Calculated results with some random noise added

La_Zr bound to a nearest-neighbour Zr vacancy with charge -5 in ZrO2 [P42/nmc] (tetragonal) was studied in approximate r2SCAN (remark: r2SCAN's barrier changed by -3.96 eV from the smaller supercell to the larger, so it may not be converged in the cell's size; With this defect the whole of the smaller supercell can distort from the tetragonal structure, and fall in r2SCAN by 1.0 eV; The lowest form's or the saddle's largest moves, in the smaller cell and then in HSE06, add up to over 0.8 Å, so HSE06's value is less sure), where its migration barrier (in all three dimensions) equals 3 eV.
A pair made of a vanadium atom occupying a Si lattice site and interstitial H in 4H-SiC was studied in approximate hybrid DFT (HSE06), where its (2−/−) charge transition level above the VBM equals 3.14 eV.
Ge on Al's site next to Sc on Al's site in 2H-AlN was studied in approximate HSE06, where its charge-neutral pair binding energy equals 0.38 eV.
Within approximate HSE06, a complex of C at an O site and a H interstitial in monoclinic HfO2 [P21/c] is found to have an energy lowering upon pairing, C_O(-2) + H_i(-1) → C_O–H_i(-3) of -0.14 eV.
Al on Hf's site next to N on O's site in HfZrO4 [Pc] (an ordered alloy) was studied in approximate HSE06 (remark: the host may rearrange around Al_Hf–N_O(+6); Al_Hf–N_O(+6) may not be converged; the host may rearrange around Al_Hf(+1); the host may rearrange around N_O(+5); N_O(+5) may not be converged), where its binding energy associated with Al_Hf(+1) + N_O(+5) → Al_Hf–N_O(+6) equals 3.49 eV.
Within approximate HSE06, a complex of the F interstitial and Si substituting for Ga at nearest-neighbour separation in hexagonal GaN (remark: F_i can rearrange into a lower defect) is found to have an association energy for Si_Ga(+1) + F_i(-1) → Si_Ga–F_i(0) of 0.61 eV.
Within approximate HSE06, Hf on the Ge sublattice directly beside a vacant Ge site in α-quartz GeO2 [P3121] (remark: Hf_Ge–v_Ge(-2) can rearrange into a lower defect) is found to have an energy of the -1/-2 transition below the conduction band bottom of 1.38 eV.
A nearest-neighbor pair of Te in place of one As atom and S at an As site in zinc-blende GaAs was studied in approximate HSE06 (remark: the host may rearrange around S_As–Te_As(0)), where its energy released by the reaction S_As(+1) + Te_As(+1) + 2 e⁻ → S_As–Te_As(0) equals -0.7 eV.
The magnesium vacancy in rock-salt MgO was studied in approximate HSE06, where its -1/-2 thermodynamic level (from VBM) equals 1.4 eV.
Ga on the In sublattice paired with the F_i defect at nearest-neighbour distance in bixbyite In2O3 was studied in approximate HSE06 (remark: Ga_In–F_i can rearrange into a lower defect; F_i can rearrange into a lower defect), where its binding energy of the neutral pair equals 0.65 eV.
Within approximate r2SCAN, the interstitial Be atom carrying total charge +2 in zircon, ZrSiO4 is found to have a hopping barrier for long-range diffusion (along [0 0 1]) of 0.71 eV.
A complex of a vacant O site and a V_Si vacancy in low quartz (SiO2) was studied in approximate HSE06 (remark: v_O–v_Si(-4) may not be converged; v_Si(-4) may not be converged), where its binding energy of the pair in charge state -4 equals 0.8 eV.
A complex of La at a site normally held by Al and the La_Al substitutional defect at nearest-neighbour separation in α-Al2O3 was studied in approximate HSE06, where its energy gain upon La_Al(+1) + La_Al(+1) → La_Al–La_Al(+2) equals 0 eV.
Within approximate HSE06, the nearest-neighbour pair of the V_Sb defect and the Ga monovacancy in zinc-blende GaSb (remark: v_Sb can rearrange into a lower defect) is found to have a binding energy (positive if they attract) (v_Ga(-1) + v_Sb(+1) → v_Ga–v_Sb(0)) of 1.96 eV.
Within approximate HSE06, Ga on Ti's site next to Mg on Ti's site in rutile TiO2 [P42/mnm] (remark: sensitive to the host's soft mode; the host may rearrange around Ga_Ti–Mg_Ti(+2)) is found to have a binding energy at E_F = the host's own trapped hole's level of 0.29 eV.
Li on Ga's site next to Si on Ga's site in monoclinic Ga2O3 was studied in approximate HSE06, where its binding energy (positive if they attract) (Li_Ga(-2) + Si_Ga(+1) → Li_Ga–Si_Ga(-1)) equals 0.79 eV.